- tetragonal CuAlS<sub>2</sub> (copper aluminum sulfide) (No. 122), V<sub>S</sub> defect: ML-DFT-HSE06 (remark: further charges may be stable) ε(0/−1) − E<sub>v</sub> 2.25 eV
- orthorhombic NaTiPdAgBi<sub>2</sub> (No. 24): ML-DFT-HSE06 estimated bandgap energy 0.40 eV
- cubic BeGa<sub>2</sub>Te<sub>4</sub> (No. 227), Te<sub>i</sub> defect: ML-DFT-HSE06 (remark: further charges may be stable) ε(0/−1) − E<sub>v</sub> 0.70 eV
- monoclinic C<sub>5</sub>H<sub>12</sub>BrNO (No. 11): ML-r2SCAN+rVV10 rigidity modulus 5.6 GPa
- Si3BiAs3OsSe4 (R-3m), at 300 K: ML-r2SCAN+rVV10 k<sub>L</sub> (no isotope scattering) 10.5 W/mK
- triclinic Cd(HF)<sub>2</sub>(AsF<sub>6</sub>)<sub>2</sub> (No. 2): ML-r2SCAN+rVV10 valence-band hole effective mass 17.4 mₑ
- Y<sub>0.5</sub>Bi<sub>0.5</sub>Sc<sub>0.75</sub>Lu<sub>0.25</sub>O<sub>3</sub>/BaSn<sub>0.5</sub>Hf<sub>0.5</sub>O<sub>3</sub> grown on KTaO<sub>3</sub>(001): an ML model of a dielectric-dependent hybrid with spin–orbit coupling (remark: this method failed a lab check) CBO (BaHf<sub>0.5</sub>Sn<sub>0.5</sub>O<sub>3</sub> − Y<sub>0.5</sub>Bi<sub>0.5</sub>Sc<sub>0.75</sub>Lu<sub>0.25</sub>O<sub>3</sub>) 1.16 eV
- cubic Ac<sub>21</sub>In<sub>7</sub>FeBi<sub>3</sub>O<sub>48</sub> (No. 206): ML-DFT-r2SCAN optical permittivity ε<sub>opt</sub> 4.35
- cubic NaHgVO<sub>4</sub> (No. 225), (111) surface plane, from the bulk band edges: ML-DFT-HSE06 valence band maximum below the vacuum level 6.61 eV
- rhombohedral ordered Cs<sub>1.5</sub>K<sub>0.5</sub>MoO<sub>4</sub> (No. 166): ML-DFT-HSE06 estimated bandgap energy 6.08 eV
- LaY4Au5 (P4/mmm): ML-DFT-r2SCAN rigidity modulus 31.2 GPa
- tetragonal Ba<sub>2</sub>ZnF<sub>6</sub> (No. 139), S<sub>F</sub> defect: ML-r2SCAN with HSE06 band edges (remark: further charges may be stable) ε(0/−1) − E<sub>v</sub> 2.66 eV
- Nb6C5 on AlGaN2(0001): ML-r2SCAN with HSE06 band edges (remark: this method failed a lab check) electron Schottky barrier 2.05 eV
- 1L-HfS<sub>2</sub>/NiSi<sub>2</sub> (110): ML-r2SCAN+rVV10 with HSE06 band edges (remark: this method failed a lab check) electron Schottky barrier 0.32 eV
- amorphous Si<sub>0.59</sub>Al<sub>0.22</sub>Ti<sub>0.19</sub>O<sub>x</sub>: ML-DFT-HSE06 (remark: a learned potential made the glass) estimated gap with tail states 4.50 eV
- monoclinic RaSnSiO<sub>5</sub> (No. 15): ML-DFT-r2SCAN static relative permittivity 11.7